Estimates, from a fitted model

For each compound: ML-estimated high-frequency dielectric constant; ML-estimated thermal expansion coefficient [10⁻⁶ K⁻¹]; ML-estimated energy gap [eV]; ML-estimated average atomic volume [Å³]
AgCs$_3$F$_6$Mg 2.23 24.4 4.9 19.7
Cs9Nd2I15 3.19 38.3 4.2 51
rhombohedral Mn$_{0.86}$Co$_{0.14}$TiO$_3$ (R$\bar{3}$) 5.2 8.1 2.2 10.9
Al$_2$Cr$_3$N$_8$ 8.7 7.2 1.6 10.1
germanium monoxide 6.1 15.5 2.0 15.0
germanium dichloride 4.44 28.2 4.1 26
CdSi$_2$ 15.1 10.5 0.9 20
P$_2$Se$_6$Sr 5.8 16.8 2.2 27
Cs2Pd4FeF13 2.95 16.7 2.2 16.2
GaO$_2$Rb 2.90 13.9 4.9 16.4
Zr$_{0.1}$Ti$_{0.9}$PbO$_3$ 5.8 6.3 3.7 13.0
iron dinitride 12.4 8.6 1.3 8.1
CdDy$_2$Te$_4$ 7.8 9.1 1.1 34
Ta$_{0.5}$Cr$_{0.5}$PbO$_3$ 6.3 7.8 2.2 12.8
B$_2$Ba$_2$Dy$_4$Ni$_3$O$_{14}$ 3.97 10.7 3.0 12.2
LiCu2Cl5 3.74 26.2 2.2 20
Al$_3$As$_2$K$_3$Mn$_3$O$_{14}$ 2.74 11.7 3.6 14.3
CdO$_6$SeW 4.02 14.1 4.1 13.8
Al0.75In0.25P 7.7 4.0 2.4 22
tetragonal Bi$_{0.33}$Y$_{0.67}$VO$_4$ (I4$_1$/amd) 4.48 5.4 2.9 13.7
Sr3Zr5Br2N8 6.0 9.9 2.5 16.9
rhombohedral Ba$_2$Mg$_2$O$_{22}$Sc$_{12}$ (R$\bar{3}$m) 4.03 9.0 5.4 12.2
O$_4$Pr$_2$Zn 4.48 11.1 3.8 14.3
PbZr$_{0.8}$Ti$_{0.2}$O$_3$ 5.5 6.2 3.7 14.1